film of Al0.5Si0.5O0.7N0.7 on 1L-MoTe2 by ML-r2SCAN with hybrid band edges (remark: a learned potential made the glass; this method failed a lab check) -> conduction band offset ΔEc (positive if lower in MoTe2) 1.5 eV
film of Si0.9Hf0.1O2 on 1L-WSe2 by ML-r2SCAN with hybrid band edges (remark: a learned potential made the glass; this method failed a lab check) -> conduction band offset ΔEc (positive if lower in WSe2) 2.3 eV
film of Sn0.6Ti0.4O2 on gallium nitride by ML-r2SCAN with hybrid band edges (remark: a learned potential made the glass; this method failed a lab check) -> conduction band offset ΔEc (positive if lower in GaN) 0.0 eV
film of Ga0.6Y0.4O1.5 on 1L-MoS2 by ML-r2SCAN with hybrid band edges (remark: a learned potential made the glass; this method failed a lab check) -> conduction band offset ΔEc (positive if lower in MoS2) 1.7 eV
film of gallium oxide on 3C-SiC by ML-r2SCAN with hybrid band edges (remark: a learned potential made the glass; this method failed a lab check) -> conduction band offset ΔEc (positive if lower in 3C-SiC) -0.2 eV
film of Sr0.6Sc0.4O1.2 on silicon by ML-r2SCAN with hybrid band edges (remark: a learned potential made the glass; this method failed a lab check) -> conduction band offset ΔEc (positive if lower in Si) 1.4 eV
amorphous Si0.6Ho0.4O1.8 on 4H-SiC by ML-r2SCAN with hybrid band edges (remark: a learned potential made the glass; this method failed a lab check; 4f levels left out) -> conduction band offset ΔEc (positive if lower in 4H-SiC) 1.8 eV
amorphous Zr0.9Sr0.1O1.9 on GaN by ML-r2SCAN with hybrid band edges (remark: a learned potential made the glass; this method failed a lab check) -> conduction band offset ΔEc (positive if lower in GaN) 1.5 eV
film of Be0.8La0.2O1.1 on 1L-MoS2 by ML-r2SCAN with hybrid band edges (remark: a learned potential made the glass; this method failed a lab check) -> conduction band offset ΔEc (positive if lower in MoS2) 3.8 eV
film of Ti0.8Mg0.2O1.54N0.17 on gallium nitride by ML-r2SCAN with hybrid band edges (remark: a learned potential made the glass; this method failed a lab check) -> conduction band offset ΔEc (positive if lower in GaN) 0.5 eV
film of Al0.8Nb0.2O1.7 on Ga2AsSb by ML-r2SCAN with hybrid band edges (remark: a learned potential made the glass; this method failed a lab check) -> conduction band offset ΔEc (positive if lower in Ga2AsSb) 2.0 eV
film of Si0.9Mg0.1O1.9 on Ga2AsP by ML-r2SCAN with hybrid band edges (remark: a learned potential made the glass; this method failed a lab check) -> conduction band offset ΔEc (positive if lower in Ga2AsP) 3.3 eV